Surrogate-model predictions

When an Ag_Ga substitution paired with a tin atom occupying a gallium site in β-Ga2O3 is calculated with surrogate HSE06, the complex binding energy with E_F at the conduction band's bottom is 0.85 eV.
When a complex of an interstitial K atom and a single P atom replacing In at nearest-neighbour separation in zinc-blende InP is calculated with ML-HSE06, the binding energy of the +1 complex is 0.47 eV.
We ran surrogate HSE06 on the P_Zr substitutional defect next to the Lu-on-Zr substitution in monoclinic ZrO2 (space group P21/c) (remark: shallow levels aren't counted) and found that its transition level above valence band (-2/-4) is 5.08 eV.
We ran surrogate HSE06 on the V_O defect adjacent to one C atom in place of a host O atom in fluorite CeO2 and found that its binding energy (attraction positive) for C_O(-2) + v_O(+1) → C_O–v_O(-1) is 0.77 eV.
We ran surrogate HSE06 on Ga on the Be sublattice as a nearest neighbour of the H_i defect in wurtzite BeO (remark: shallow levels aren't counted) and found that its thermodynamic charge transition level (-2/-4) from the valence band is 9.41 eV.
When mobile interstitial Re, q = +3 in LiTaO3 (rhombohedral) is calculated with estimated r2SCAN, the activation energy for migration is 2.32 eV.
When Sb on Y's site next to Si on Y's site in bixbyite Y2O3 is calculated with ML-HSE06 (remark: shallow levels aren't counted), the +1/-1 level below the conduction band minimum is 1.15 eV.
We ran ML-HSE06 on a complex of S substituting for O and a F_i interstitial in HfZrO4 (space group Pc) (an ordered alloy) (remark: shallow levels aren't counted) and found that its ε(+1/-1) above the valence band maximum is 2.56 eV.
When the nearest-neighbour configuration of substitutional Ge on the Zn site and the P_Zn substitutional defect in ZnTe (space group F-43m) is calculated with estimated HSE06 (remark: shallow levels aren't counted), the transition level above valence band (+3/+1) is 0.5 eV.
We ran ML-estimated HSE06 on substitutional La on the Ga sublattice paired with Si in place of one In atom in CuAu-type InGaAs2 (an ordered alloy) and found that its binding energy (positive if they attract) (La_Ga(0) + Si_In(+1) → La_Ga–Si_In(+1)) is 0.23 eV.
We ran ML-predicted HSE06 on a nearest-neighbor pair of a silicon vacancy and nitrogen on the oxygen site in orthorhombic Si2N2O and found that its complex binding energy for total charge -4 is -1.25 eV.
When the Hf_Al-Te_N pair in wurtzite AlN is calculated with estimated HSE06 (remark: shallow levels aren't counted), the ε(0/-1) above the valence band maximum is 5.38 eV.
We ran ML-HSE06 on Sc occupying one C site immediately neighbouring Ti on the C sublattice in diamond (C) and found that its binding energy for E_F pinned at the conduction band's bottom is -0.16 eV.
When the Ca_W-Na_i complex in bulk 2H-WS2 is calculated with ML-estimated HSE06, the binding energy (attraction positive) for Ca_W(-2) + Na_i(+1) → Ca_W–Na_i(-1) is 1.02 eV.
When Al on Si's site next to interstitial Li in zircon (ZrSiO4) is calculated with ML-estimated HSE06, the binding energy of the +1 complex is 0.26 eV.
When substitutional In on the Ga site and a vacant Ga site on neighbouring sites in wurtzite GaN is calculated with ML-estimated HSE06 (remark: shallow levels aren't counted), the thermodynamic charge transition level (-1/-2) from the valence band is 1.85 eV.
When interstitial Cr beside B in place of one Si atom in α-quartz SiO2 is calculated with ML-predicted HSE06, the binding energy of the +1 complex is 3.77 eV.
We ran ML-predicted HSE06 on S in place of one C atom paired with a Cu atom at an interstitial site in 4H-SiC (remark: shallow levels aren't counted) and found that its transition level above valence band (+3/+1) is 1.48 eV.
We ran estimated HSE on Al on La's site next to interstitial vanadium (V, which isn't a vacancy) in hexagonal La2O3 (space group P-3m1) and found that its binding energy of the complex (Al_La^{0} + vanadium_i^{3+} → (Al_La–vanadium_i)^{3+}, > 0 is attractive) is 1.12 eV.
We ran estimated HSE06 on Nb substituting for Al immediately neighbouring Cu at an interstitial site in θ-Al2O3 (remark: shallow levels aren't counted) and found that its transition level above valence band (+4/+3) is 1.42 eV.
We ran ML-r2SCAN on As hopping via vacancies in Al (space group Fm-3m) (fcc, on Al's site, paired with a vacancy of Al) and found that its rate-limiting migration barrier is 0.83 eV.
We ran ML-estimated HSE06 on the In_Ge-W_Ge complex in rutile GeO2 (remark: shallow levels aren't counted) and found that its transition level for +1/0 relative to the VBM is 3.06 eV.
When Ta on Hf's site next to interstitial Li in monoclinic HfO2 (space group P21/c) is calculated with ML-predicted HSE06, the binding energy for E_F pinned at the conduction band's bottom is 0.14 eV.
When As migration by the vacancy mechanism in ZnO (space group P63mc) (wurtzite, on Zn's site, paired with a vacancy of Zn, charge -1) is calculated with surrogate r2SCAN, the migration barrier is 1.59 eV.